{"compound": "Sc2Pd2Al3", "space_group": "C2/m", "method": "ML-r2SCAN", "Debye velocity [km/s]": 3.62}
{"compound": "YNiS", "space_group": "P-6m2", "method": "ML-r2SCAN", "Debye velocity [km/s]": 3.59}
{"compound": "Ba3CrS6", "space_group": "P21/c", "method": "ML-r2SCAN", "Debye velocity [km/s]": 2.10}
{"compound": "Gd3Hf2", "space_group": "C2/m", "method": "ML-r2SCAN", "Debye velocity [km/s]": 2.01}